Machine-learning estimates, not calculations

{"formula": "V3Sb(110) [Pm-3n]/TiSi2(021) [Cmcm] junction", "xc": "surrogate r²SCAN+rVV10", "work of separation [J/m²]": 4.82}
{"formula": "BaNbO3(111) [Pm-3m]/AuZn(111) [Pm-3m] junction", "xc": "surrogate r²SCAN+rVV10", "work of separation [J/m²]": 2.25}
{"formula": "ScB2(0001) [P6/mmm]/ZnAs(010) [Pbca] junction", "xc": "surrogate r²SCAN+rVV10", "remark": "this method failed a lab check: work of separation", "work of separation [J/m²]": 2.5}
{"formula": "VP(10-10) [P6_3/mmc]/Cr2AlC(0001) [P6_3/mmc] junction", "xc": "surrogate r²SCAN+rVV10", "work of separation [J/m²]": 4.05}
{"formula": "Ir3Ge7(110) [Im-3m]/CsAu(110) [Pm-3m] junction", "xc": "surrogate r²SCAN+rVV10", "remark": "this method failed a lab check: work of separation", "work of separation [J/m²]": 1.19}
{"formula": "R-3m Bi2Te2S(0001) on P-62m CaAgAs(10-10)", "xc": "surrogate r²SCAN+rVV10", "work of separation [J/m²]": 0.73}
{"formula": "Zr3Te(100) [I-4]/YP(100) [Fm-3m] junction", "xc": "surrogate r²SCAN+rVV10", "work of separation [J/m²]": 1.71}
{"formula": "Na(110)/MnP-type NiGe(210) interface", "xc": "surrogate r²SCAN+rVV10", "remark": "this method has passed no lab check, and failed one on pairs that react", "work of separation [J/m²]": 1.45}
{"formula": "YSi2(11-20) [P6/mmm]/NiCl2(0001) [R-3m] junction", "xc": "surrogate r²SCAN+rVV10", "remark": "this method failed a lab check: work of separation", "work of separation [J/m²]": 0.33}
{"formula": "Os(0001) on LiYF4(112) (scheelite structure)", "xc": "surrogate r²SCAN+rVV10", "remark": "this method failed a lab check: a work of adhesion's change between two substrates", "work of separation [J/m²]": 0.66}
{"formula": "CuInSe2(110) [I-42d]/ScF3(110) [Pm-3m] junction", "xc": "surrogate r²SCAN+rVV10", "work of separation [J/m²]": 0.84}
{"formula": "Zr3AlN(001) [Cmcm]/RhSi(111) [P2_13] junction", "xc": "surrogate r²SCAN+rVV10", "work of separation [J/m²]": 4.19}
{"formula": "YRh2(110) [Fd-3m]/YPt2(110) [Fd-3m] junction", "xc": "surrogate r²SCAN+rVV10", "work of separation [J/m²]": 4.36}
{"formula": "P4/nmm TaMoN(001) on P63/mmc Er(10-11)", "xc": "surrogate r²SCAN+rVV10", "work of separation [J/m²]": 2.74}
{"formula": "P6/mmm ScB2(10-11) on P63mc BeO(11-20)", "xc": "surrogate r²SCAN+rVV10", "remark": "this method failed a lab check: work of separation", "work of separation [J/m²]": 0.74}
{"formula": "P21/c Sr2B2O5(001) on Fd-3m La2Zr2O7(110)", "xc": "surrogate r²SCAN+rVV10", "work of separation [J/m²]": 1.16}
{"formula": "Sr4As2O(101) [I4/mmm]/RbAgO(110) [I4/mmm] junction", "xc": "surrogate r²SCAN+rVV10", "work of separation [J/m²]": 0.61}
{"formula": "LaCu2(0001) [P6/mmm]/YSi(010) [Cmcm] junction", "xc": "surrogate r²SCAN+rVV10", "work of separation [J/m²]": 2.53}
{"formula": "Nb5Ge3(101) [I4/mcm]/ZnGeN2(010) [Pna2_1] junction", "xc": "surrogate r²SCAN+rVV10", "remark": "this method failed a lab check: work of separation", "work of separation [J/m²]": 2.95}
{"formula": "ZnS(110) [F-43m]/La2TiO5(001) [Pnma] junction", "xc": "surrogate r²SCAN+rVV10", "work of separation [J/m²]": 1.34}
{"formula": "Ti(0001) on Mo-ended MoB2(0001) (rhombohedral MoB2 structure)", "xc": "surrogate r²SCAN+rVV10", "remark": "this method has passed no lab check, and failed one on pairs that react", "work of separation [J/m²]": 4.75}
{"formula": "Nb5Te4(110) [I4/m]/Y2C(0001) [R-3m] junction", "xc": "surrogate r²SCAN+rVV10", "work of separation [J/m²]": 1.71}
{"formula": "HfO2(110) [Pca2_1]/MgTe2(110) [Pa-3] junction", "xc": "surrogate r²SCAN+rVV10", "work of separation [J/m²]": 1.02}
{"formula": "Pnma SrRuO3(010) on I-42d MgGeP2(001)", "xc": "surrogate r²SCAN+rVV10", "remark": "this method failed a lab check: work of separation", "work of separation [J/m²]": 2.39}
{"formula": "R-3m Th3N4(01-15) on I-42m Ag2BaGeS4(100)", "xc": "surrogate r²SCAN+rVV10", "work of separation [J/m²]": 0.72}
{"formula": "DyH2(110) [Fm-3m]/InTaO4(110) [P2/c] junction", "xc": "surrogate r²SCAN+rVV10", "remark": "this method failed a lab check: work of separation", "work of separation [J/m²]": 2.66}
{"formula": "Ta(100) [Im-3m]/Mo2N(001) [I4_1/amd] junction", "xc": "surrogate r²SCAN+rVV10", "work of separation [J/m²]": 4.12}
{"formula": "TlSbTe2(10-14) [R-3m]/Rb2CaH4(001) [I4/mmm] junction", "xc": "surrogate r²SCAN+rVV10", "work of separation [J/m²]": 0.33}
{"formula": "Ce(001)/lithium niobate-type LiTaO3(11−20) interface", "xc": "surrogate r²SCAN+rVV10", "remark": "this method failed a lab check: a work of adhesion's change between two substrates", "work of separation [J/m²]": 1.98}
{"formula": "PdTe2(0001) [P-3m1]/Sn(101) [I4_1/amd] junction", "xc": "surrogate r²SCAN+rVV10", "work of separation [J/m²]": 0.83}
{"formula": "P63/mmc BN(0001) on Pm-3m Na3OCl(110)", "xc": "surrogate r²SCAN+rVV10", "work of separation [J/m²]": 0.23}
{"formula": "Li2S(110) [Fm-3m]/MgMoN2(10-12) [P6_3/mmc] junction", "xc": "surrogate r²SCAN+rVV10", "work of separation [J/m²]": 1}